Estimates, from a fitted model

Columns: ML-estimated band gap energy [eV]; ML-estimated coefficient of thermal conductivity [W/(m K)]; ML-estimated Young's modulus E [GPa]
Rb6Bi4O9 2.71, 1.1, 34.1
LiTa3S2O12 4.12, 2.4, 102
Zn0.99Cd0.01O 3.18, 27, 116
HPO3 8.22, 2.7, 41.5
RbLu(MoO4)2 3.87, 2.4, 49.0
GdPtSe2O5 2.91, 3.3, 70
Ga2CuS4 1.56, 3.1, 71
ZrIrCuSe5 0.66, 1.6, 69
La5As2S9F3 (space group Pbcm, orthorhombic) 2.55, 1.3, 74
K2ZnC3N2O5 5.11, 1.3, 33.8
YbV2LaO8 3.39, 3.6, 127
Ba2(CoO3)Br (space group P-3m1, trigonal) 2.16, 1.7, 72
Cu0.99Ni0.01O 1.43, 6.5, 93
Na0.9Li0.1BiSe2 0.61, 0.61, 48.6
HgAsSe3 1.58, 0.67, 35.8
CaCuFSe 2.92, 1.7, 79
RbTl2BiS3 1.44, 0.40, 25.6
SrSn2GeBi2S8 1.52, 0.56, 44.6
ordered KIn0.5Ga0.5Se2 2.58, 1.1, 33.8
Cd0.68Zn0.32Se 1.95, 3.3, 52
MnTe0.8Se0.2 1.90, 1.9, 43.5
NaAlSe2S7 2.39, 1.2, 21.2
SmC(SbO4)2 3.82, 3.0, 109
Mg1.98W0.02Si 0.83, 6.5, 110